Q: What does ML-DFT (r2SCAN) give for DyCo2Ge2 [I4/mmm]?
A: The plasma energy ħω_p is 3.5 eV.

Q: What does ML-DFT (r2SCAN) give for AgNiCuAsTe [P3m1]?
A: The bulk modulus K is 90 GPa.

Task: estimate the ML-DFT (r2SCAN) result for the Mg_Sr + Sr_Mg antisite pair in MgSrTi2S6 [I4mm] (charge: 0).
Answer: energy required to interchange two atoms on nearby lattice sites 1.3 eV

Q: What does ML-r²SCAN with HSE06's shift give for amorphous Si60B40 oxynitride with 23% N (remark: a learned potential made the glass; this method failed a lab check)?
A: The predicted optical band gap (Tauc) is 5.7 eV.

Task: estimate the ML-r²SCAN+rVV10 result for the V(110)/MoO2(010) interface (remark: this method failed a lab check).
Answer: work of separation 4.3 J m-2

Q: What does ML-r²SCAN with HSE06 band edges give for the Mn_Ga defect in GaAl7O12 [R-3] (remark: further charges may be stable)?
A: The (0/-) defect level above the top of the valence band is 4.2 eV.

Q: What does ML-DFT (r2SCAN) give for the AlGaSb2(001)/IrSn interface?
A: The interfacial energy per unit area (γ_int) is 0.4 J m-2.

Q: What does ML-r²SCAN+rVV10 give for a-Sc-Si-O (cation ratio Sc:Si = 82:18) (remark: a learned potential made the glass)?
A: The dens. is 3.6 g/cc.

Q: What does ML-r²SCAN+rVV10 give for RbCuBeTe2 [Cmme]?
A: The E_form is -0.6 eV per atom.

Task: estimate the ML-r²SCAN+rVV10 with HSE06 band edges result for the Nb(110)/NaF(110) interface.
Answer: electron Schottky barrier 2.0 eV

Task: estimate the ML-DFT (r2SCAN) result for Y2SnS5 [Pbam].
Answer: high-frequency dielectric constant 9

Q: What does ML-r²SCAN+rVV10 give for ScAlInFeSe2S4 [P1]?
A: The rigidity modulus is 17 GPa.